| crystal | theory | interface energy per unit area [J m⁻²] |
|---|---|---|
| dysprosium on an α-Ga<sub>2</sub>O<sub>3</sub>(0001) substrate | ML-DFT (r2SCAN) | -7.0 |
| Mo3Si on Ge(111) | ML-DFT (r2SCAN) | 1.4 |
| LaZn5 on GaN(0001) | ML-DFT (r2SCAN) | 1.1 |
| HfPt<sub>3</sub> on a Ga<sub>2</sub>AsSb(001) substrate | ML-DFT (r2SCAN) | 0.9 |
| scandium monogermanide on a boron phosphide (110) substrate | ML-DFT (r2SCAN) | 0.6 |
| Zr3Ga2 on 6H-SiC(0001) | ML-DFT (r2SCAN) | 1.4 |
| ZrW<sub>2</sub> on a 3C-SiC(110) substrate | ML-DFT (r2SCAN) | 1.8 |
| rhenium monosilicide on a gallium phosphide (001) substrate | ML-DFT (r2SCAN) | 1.5 |